Estimated by a model fitted to DFT

Task: estimate the surrogate hybrid DFT (HSE06) result for migration of the nickel interstitial in wurtzite GaN [P63mc, No. 186] (3+ charge state).
Answer: migration barrier 1.57 eV

Q: What does ML-estimated DFT (r2SCAN) give for migration of the iodine interstitial in garnet Y3Al5O12 [Ia-3d, No. 230] (3+ charge state)?
A: The migration barrier is 1.58 eV.